Read every value below as a machine-learned estimate of what the stated method would give, not as a calculation or measurement. Some random noise has been added.

Estimated binding energy for the Au-on-Ga substitution as a nearest neighbour of a single Sr atom replacing Ga in In0.5Ga0.5As, with In and Ga in alternate (001) planes (the real alloy is mostly random) (remark: all defects neutral) (surrogate HSE06): about 0.30 eV.
In this work, the neutral-state binding energy for Cr at a site normally held by Ti and substitutional N on the O site on neighbouring sites in rutile TiO2 at the surrogate HSE06 level is about 1.88 eV.
Modelling a defect pair in monolayer WS2 with one H atom adsorbed on the sheet next to Bi substituting for S (remark: all defects neutral) with surrogate HSE06, one finds that the binding energy is about 1.6 eV.
Surrogate HSE06 | the Fe interstitial next to one Si atom in place of a host O atom in Ga2O3 (C2/m) | pairing energy (isolated neutral defects minus neutral pair, positive if bound) | 2.74 eV
Within the surrogate HSE06 approximation, the pairwise binding energy for a single Sb atom replacing N in the first coordination shell of B at an interstitial site in orthorhombic Si2N2O (remark: all defects neutral) takes the value 0.9 eV.
For a system consisting of one Sb atom in place of a host S atom and Re occupying one Mo site on neighbouring sites in monolayer MoS2 (remark: all defects neutral), the surrogate HSE06 pair binding energy is 0.67 eV.
The value we adopt for the surrogate HSE06 binding energy (drop in energy from two distant neutral defects to one neutral pair) of Pt substituting for C as a nearest neighbour of an extra Zn atom between lattice sites in diamond is 3.56 eV.
Within the surrogate HSE06 approximation, the binding energy (cost of moving the two defects far apart, all species neutral) for the N_i defect immediately neighbouring interstitial Co in GaSb takes the value 1.96 eV.
For S substituting for C in the first coordination shell of As on the C sublattice in 3C-SiC (remark: all defects neutral), the pairwise binding energy expected from surrogate HSE06 is 0.3 eV.
The surrogate HSE06 prediction for the pairing energy (isolated neutral defects minus neutral pair, positive if bound) of CeO2 containing Cl on the O sublattice and an interstitial Pd atom as nearest neighbours is 0.36 eV.
With surrogate HSE06, the neutral complex binding energy for a single In atom replacing Sc and substitutional F on the O site on neighbouring sites in bixbyite Sc2O3 is about 0.9 eV.
Turning to the Al interstitial next to Au occupying one Ti site in SrTiO3, the surrogate HSE06 neutral-state binding energy amounts to 6.3 eV.
[surrogate HSE06] The binding energy (cost of moving the two defects far apart, all species neutral) for bixbyite Sc2O3 containing Bi on the Sc sublattice and S on the O sublattice as nearest neighbours is -0.1 eV.
With exchange and correlation described by surrogate HSE06, the neutral-state binding energy for a single Be atom replacing Te and B on the Te sublattice side by side in monolayer MoTe2 is 0.7 eV.
Based on surrogate HSE06, the pairing energy (isolated neutral defects minus neutral pair, positive if bound) for a defect pair in crystalline InGaZnO4, with Ga and Zn ordered in rows with the V_In defect next to a single Ca atom replacing In is estimated at -0.8 eV.
The value we adopt for the surrogate HSE06 complex binding energy (sum of the two neutral formation energies minus that of the neutral pair) of hafnon, HfSiO4 in which the Si monovacancy has captured interstitial Na is about 6.9 eV.
In the case of the 1NN complex of Pt at an interstitial site with the C-on-O substitution in α-quartz SiO2, the neutral-pair binding energy (positive when the pair is more stable than its separate neutral parts) from surrogate HSE06 is about 5.86 eV.
